Estimates, from a fitted model

Columns: ML-estimated lattice component of the thermal conductivity [W/m·K]; ML-estimated volume per atom [Å³]; ML-estimated polycrystalline Young's modulus [gigapascals]
scandium silver antimonide (Sc₅AgSb₂) [#140], 3.30 22.4 103
Mn₃SSi, 7.1 13.55 154
lithium sulfide (LiS), 1.98 16.98 49.6
strontium silver telluride (SrAg₂Te₂), 0.61 28.4 39.0
intermetallic ZrNiBi, 4.40 19.42 134
ytterbium ruthenium cobalt antimonide (Yb₀.₉₄Ru₀.₂₅Co₃.₇₅Sb₁₂.₀₇), 1.68 22.2 132
cerium dysprosium rhodium antimonide (Ce₀.₈₅₅₄Dy₀.₀₅₄₆Rh₄Sb₁₁.₉₇), 2.11 23.7 131
Cs2La2As2Se9, 0.53 31.8 26.1
CeFe4Sb9Bi3, 1.19 23.0 123
intermetallic ZrFeBi, 5.7 19.91 132
Ca2MnAs2, 2.90 24.3 78
intermetallic Yb₀.₁Ca₀.₉Pd₂Al₃, 3.48 17.79 141
cadmium tin antimonide (CdSnSb₂), 2.74 33.9 48.3
RuSiSb6, 2.13 24.6 113
Yb₀.₉₄Fe₄Sb₁₂.₀₂Si₀.₀₅, 1.22 22.1 129
tantalum cobalt niobium antimonide (Ta₀.₇₄₅₂CoNb₀.₀₆₄₈Sb), 2.89 17.75 186